Surrogate-model predictions for materials that may not exist:

[ML-r2SCAN+rVV10] Rb2AgNbS4 (space group Fddd), (001) surface: ionization potential (IP) = 4.86 eV
[ML-r2SCAN+rVV10] Cd(0001) in contact with LaScO3(100) (orthorhombic perovskite structure) (remark: this method failed a lab check): interfacial cleavage energy = 0.70 J/m^2
[ML-r2SCAN+rVV10 with HSE06 band edges] K(110) on Al2O3(0001) (corundum structure): Schottky barrier to the conduction band = 2.90 eV
[ML-r2SCAN+rVV10] Dy2TeS2 (space group Immm), (103) surface: surface energy = 0.60 J/m^2
[an ML model of the study of a defect (r2SCAN, against HSE06's band edges)] Hf2ON2 (space group P1), magnesium interstitial (remark: further charges may be stable): defect formation energy (DFE) with EF at the center of the band gap, under defect-favoring growth conditions = 1.88 eV
[ML-r2SCAN] amorphous germanium-silicon-tellurium-selenium (33 at.% Ge, 15 at.% Si, 12 at.% Te and 40 at.% Se) (remark: a learned potential made the glass): ε(0) = 15.2
[ML-r2SCAN+rVV10 with HSE06 band edges] tetragonal RbAlF4(100) on orthorhombic SiS2(010): valence band offset of RbAlF4 with respect to SiS2 = -2.83 eV
[ML-r2SCAN+rVV10] Sr4Sc2Te (space group I-42d), neutral missing tellurium atom, Te-rich regime: E_f = 4.29 eV
[ML-r2SCAN+rVV10] Mg(NH3)2Br2 (space group Pnma): average electron effective mass = 0.37 m_0
[ML-r2SCAN] Ba3Al2Ge4 (space group R-3m): modulus of rigidity (G) = 30.7 GPa
[ML-RPBE] AsH10C6S6N (space group P21/m), (1 1 0) surface: ΔE_N (RPBE) = 1.84 eV
[ML-r2SCAN+rVV10] CaICl (calcium chloride iodide) (space group P21/c): effective mass (holes) = 2.00 m_0